ML-r²SCAN predicts that N9Sc8Ti2 in R-3m, no. 166 has a magnetic moment of 0.000 μB/atom.